Rough figures, taken from calculations and perturbed at random

1. beta-silicon nitride [P6<sub>3</sub>/m], nearest-neighbor Al<sub>Si</sub>–O<sub>i</sub> pair: approximate hybrid DFT (HSE06) transition level above valence band (0/-1) 0.56 eV
2. beta-Ga2O3 [C2/m], Ca on Ga's site next to interstitial Ga: approximate hybrid DFT (HSE06) binding energy (positive if they attract) (Ca_Ga(-1) + Ga_i(+3) → Ca_Ga–Ga_i(+2)) 1.83 eV
3. diamond cubic silicon [Fd-3m], nearest-neighbor Se<sub>Si</sub>–V<sub>Si</sub> pair: approximate hybrid DFT (HSE06) binding energy (positive if they attract) (Fermi level at the valence band's top) 1.66 eV
4. sapphire (alumina), nearest-neighbor Si<sub>Al</sub>–H<sub>i</sub> pair: approximate hybrid DFT (HSE06) (remark: Si_Al–H_i(-2) has rearranged away from the named sites) binding energy (positive if they attract) (Si_Al(-1) + H_i(-1) → Si_Al–H_i(-2)) 1.68 eV
5. wurtzite ZnO [P63mc], Cu on Zn's site next to S on O's site: approximate hybrid DFT (HSE06) (remark: Cu_Zn–S_O(+4) may not be converged; Cu_Zn–S_O can rearrange into a lower defect) transition level above valence band (+4/+2) 0.4 eV
6. HfZrO4 [Pc], C on O's site next to Si on Hf's site, an ordered alloy: approximate hybrid DFT (HSE06) binding energy (positive if they attract) (C_O(-2) + Si_Hf(0) → C_O–Si_Hf(-2)) 0.72 eV
7. Co [P63/mmc], Pt migration by the vacancy mechanism, hcp, on Co's site, paired with a vacancy of Co: approximate DFT (r2SCAN) migration barrier (in all three dimensions) 0.79 eV
8. monoclinic hafnium oxide, nearest-neighbor Nb<sub>Hf</sub>–N<sub>i</sub> pair: approximate hybrid DFT (HSE06) (remark: Nb_Hf–N_i can rearrange into a lower defect; N_i can rearrange into a lower defect) binding energy (positive if they attract) (Nb_Hf(+1) + N_i(+2) → Nb_Hf–N_i(+3)) -0.17 eV
9. rutile tin dioxide, nearest-neighbor Ta<sub>Sn</sub>–V<sub>Sn</sub> pair: approximate hybrid DFT (HSE06) (remark: the host may rearrange around Ta_Sn–v_Sn(0); Ta_Sn–v_Sn can rearrange into a lower defect; the host may rearrange around v_Sn(-1); v_Sn can rearrange into a lower defect) binding energy (positive if they attract) (Ta_Sn(+1) + v_Sn(-1) → Ta_Sn–v_Sn(0)) 1.58 eV
10. wurtzite gallium nitride [P6<sub>3</sub>mc], nearest-neighbor Ca<sub>Ga</sub>–Cd<sub>Ga</sub> pair: approximate hybrid DFT (HSE06) binding energy (positive if they attract) (Fermi level at the valence band's top) 0.43 eV
11. alpha-quartz SiO2 [P3221], N on O's site next to Sn on Si's site: approximate hybrid DFT (HSE06) (remark: the host may rearrange around N_O–Sn_Si(+3); N_O–Sn_Si(+3) may not be converged; the host may rearrange around N_O–Sn_Si(+2)) transition level above valence band (+3/+2) 0.23 eV
12. IGZO [P2/m], nearest-neighbor Al<sub>Ga</sub>–V<sub>O</sub> pair, ordered alloy: approximate hybrid DFT (HSE06) binding energy (positive if they attract) (Al_Ga(0) + v_O(0) → Al_Ga–v_O(0)) -0.02 eV
13. AlAs [F-43m], P migration by the interstitial mechanism, zinc-blende, charge +1: approximate DFT (r2SCAN) migration barrier (in all three dimensions) 0.95 eV
14. 2H-WS2 [P63/mmc], N on S's site next to Ta on W's site: approximate hybrid DFT (HSE06) binding energy (positive if they attract) (between neutral defects) 0.21 eV
15. CuAu-I ordered InGaAs2 [P-4m2], S on As's site next to Si on In's site, an ordered alloy: approximate hybrid DFT (HSE06) binding energy (positive if they attract) (S_As(+1) + Si_In(+1) → S_As–Si_In(+2)) -0.73 eV
16. 4H-silicon carbide [P6<sub>3</sub>mc], substitutional vanadium on the silicon site: approximate hybrid DFT (HSE06) transition level above valence band (0/-1) 2.09 eV
17. wurtzite aluminum nitride [P6<sub>3</sub>mc], nearest-neighbor Li<sub>Al</sub>–Ti<sub>Al</sub> pair: approximate hybrid DFT (HSE06) binding energy (positive if they attract) (Li_Al(-2) + Ti_Al(0) → Li_Al–Ti_Al(-2)) 0.12 eV
18. monoclinic ZrO2 [P21/c], Y on Zr's site next to interstitial H: approximate hybrid DFT (HSE06) binding energy (positive if they attract) (Y_Zr(0) + H_i(+1) → Y_Zr–H_i(+1)) -0.01 eV
19. zinc-blende indium phosphide, gallium–vacancy pair moving on the indium sublattice, charge state -3: approximate hybrid DFT (HSE06) migration barrier (in all three dimensions) 2.09 eV
20. zinc-blende ZnSe [F-43m], nearest-neighbor H<sub>i</sub>–H<sub>i</sub> pair: approximate hybrid DFT (HSE06) transition level above valence band (+2/0) 0.24 eV
21. wurtzite beryllium oxide, Cu<sub>i</sub> migration, charge state 0, unpaired electrons: 1: approximate DFT (r2SCAN) migration barrier (within the (0 0 1) plane) 0.36 eV
22. rutile germanium dioxide, nearest-neighbor N<sub>O</sub>–V<sub>O</sub> pair: approximate hybrid DFT (HSE06) binding energy (positive if they attract) (Fermi level at mid-gap) 0.96 eV
23. zinc-blende Si<sub>0.5</sub>Ge<sub>0.5</sub>, nearest-neighbor Ga<sub>Si</sub>–Sn<sub>Ge</sub> pair, ordered alloy: approximate hybrid DFT (HSE06) (remark: Sn_Ge(0) can rearrange into a lower defect) binding energy (positive if they attract) (between neutral defects) -0.39 eV
24. bixbyite indium oxide, nearest-neighbor Ga<sub>In</sub>–N<sub>O</sub> pair: approximate hybrid DFT (HSE06) transition level below conduction band (0/-1) 0.36 eV
25. MgO [Fm-3m], Li on Mg's site next to a vacancy of Mg: approximate hybrid DFT (HSE06) binding energy (positive if they attract) (Li_Mg(-1) + v_Mg(-2) → Li_Mg–v_Mg(-3)) -1.07 eV
26. hexagonal La2O3 [P-3m1], F on O's site next to Si on La's site: approximate hybrid DFT (HSE06) binding energy (positive if they attract) (Fermi level at mid-gap) 0.28 eV
27. HfSiO4 [I41/amd], Ti on Hf's site next to a vacancy of Hf: approximate hybrid DFT (HSE06) binding energy (positive if they attract) (Ti_Hf(0) + v_Hf(0) → Ti_Hf–v_Hf(0)) 0.39 eV
28. h-boron nitride [P6<sub>3</sub>/mmc], nearest-neighbor N<sub>B</sub>–O<sub>N</sub> pair: approximate hybrid DFT (HSE06) (remark: some electrons of N_B–O_N(-2) may be the host's own; the host may rearrange around N_B(-1)) binding energy (positive if they attract) (N_B(-1) + O_N(-1) → N_B–O_N(-2)) 5.16 eV
29. cubic calcium fluoride, nearest-neighbor Na<sub>Ca</sub>–Na<sub>Ca</sub> pair: approximate hybrid DFT (HSE06) binding energy (positive if they attract) (Na_Ca(-1) + Na_Ca(0) → Na_Ca–Na_Ca(-1)) 0.32 eV
30. cubic yttrium oxide [Ia-3], nearest-neighbor Hf<sub>Y</sub>–V<sub>Y</sub> pair: approximate hybrid DFT (HSE06) binding energy (positive if they attract) (Hf_Y(+1) + v_Y(-3) → Hf_Y–v_Y(-2)) 0.95 eV
31. cuprite cuprous oxide, N<sub>i</sub> migration, charge state -1: approximate DFT (r2SCAN) (remark: At the lowest form the closed shell isn't the lowest electronic state; In HSE06 the form with 2 unpaired electrons is 0.26 eV lower, and its own barrier is 1.32 eV) migration barrier (in all three dimensions) 1.22 eV
32. bixbyite scandium oxide, Zn<sub>i</sub> migration, charge state +2: approximate hybrid DFT (HSE06) migration barrier (in all three dimensions) 0.46 eV